Machine-learning estimates for materials that may not exist.

When AlVW2O10 (P-4) (at 300 K) is calculated with ML-DFT (r2SCAN), the κ$_L$ (isotopically pure) is 3.15 W/m-K.
We ran ML-r2SCAN with HSE06 band edges on the nitrogen self-interstitial in Ni$_2$NF (I4$_1$/amd, No. 141) (remark: further charges may be stable) and found that its (0/−1) charge transition level above the VBM is 1.55 eV.